ML estimates (not first-principles results)

ML-r2SCAN+rVV10 predicts that the (100) surface of Mg2Ga4Si3Ir2O (space group I-4m2) has a surface energy of 1.36 J m⁻².

ML-r2SCAN+rVV10 predicts that rhombohedral ZnCoO2 (space group No. 160) has an estimated electronic band gap of 0.35 eV.

an ML model of a dielectric-dependent hybrid+SOC gives β-Al1.25Ga0.75O3/β-Al0.75In0.25GaO3 on β-AlIn0.25Ga0.75O3(010) (remark: this method failed a lab check) a conduction-band offset (β-Al0.75In0.25GaO3 minus β-Al1.25Ga0.75O3) of -0.81 eV.

ML-r2SCAN+U predicts that Fe2S3 (space group Ia-3) has a shear modulus of 40.5 GPa.

ML-r2SCAN+rVV10 gives orthorhombic Rb3SeI(1 0 0) (space group No. 62) a surface energy of 0.24 J m⁻².

ML-r²SCAN gives rhombohedral Mg3Zn3W2O12 (space group No. 160) a shear modulus of 66 GPa.

an ML model of a dielectric-dependent hybrid+SOC gives the La0.5Y0.5Al0.25Sc0.75O3/BaGe0.75Ti0.25O3 heterojunction on a (001) PbZrO3 substrate (remark: this method failed a lab check) a conduction-band offset (BaTi0.25Ge0.75O3 minus La0.5Y0.5Al0.25Sc0.75O3) of -3.20 eV.

ML-r2SCAN with HSE06 band edges gives a substitutional Cl impurity at the O site (Cl_O) in orthorhombic Sc2Mo3O12 (remark: further charges may be stable) a transition level ε(+/0) measured from the VBM of 3.92 eV.